Estimates for ideal, clean interfaces

When P-3m1 NiTe2(0001) on Fm-3m YP(100) is calculated with ML-predicted r²SCAN+rVV10, the ideal work of separation (W_sep) is 0.7 J/m^2.
When Ti3B4(001)/PdTe(10-10) is calculated with ML-predicted r²SCAN+rVV10, the ideal work of separation (W_sep) is 2.6 J/m^2.
We ran ML-predicted r²SCAN+rVV10 on SnF3(100)/ZnFe2O4(100) and found that its ideal work of separation (W_sep) is 1.4 J/m^2.
We ran ML-predicted r²SCAN+rVV10 on Ni3Sn4(20-1)/SrF2(111) (remark: this method failed a lab check: work of separation) and found that its ideal work of separation (W_sep) is 0.4 J/m^2.
We ran ML-predicted r²SCAN+rVV10 on Zn(0001)/SrAg5(0001) and found that its ideal work of separation (W_sep) is 1.7 J/m^2.
We ran ML-predicted r²SCAN+rVV10 on tetragonal HfO2(101)/CaIn2P2(0001) and found that its ideal work of separation (W_sep) is 1 J/m^2.
When BaSnF6(11-20)/CuGaS2(101) is calculated with ML-predicted r²SCAN+rVV10, the ideal work of separation (W_sep) is 0.3 J/m^2.
When Si(111)/ZrS2(0001) is calculated with ML-predicted r²SCAN+rVV10, the ideal work of separation (W_sep) is 1.3 J/m^2.
When I4/mmm Ca4Bi2O(001) on P-6m2 InSe(0001) is calculated with ML-predicted r²SCAN+rVV10, the ideal work of separation (W_sep) is 0.4 J/m^2.
We ran ML-predicted r²SCAN+rVV10 on Pt(111) on top of V-terminated cubic perovskite-structured SrVO3(001) (remark: this method has passed no lab check, and failed one on pairs that react) and found that its separation work is 1.6 J/m^2.
When Pnnm CrB4(101) on R-3 La4Ti3O12(10-14) is calculated with ML-predicted r²SCAN+rVV10 (remark: this method failed a lab check: work of separation), the ideal work of separation (W_sep) is 1.3 J/m^2.
We ran ML-predicted r²SCAN+rVV10 on I4/mcm Ir3Si(001) on R-3 MgTiO3(01-12) (remark: this method failed a lab check: work of separation) and found that its ideal work of separation (W_sep) is 2 J/m^2.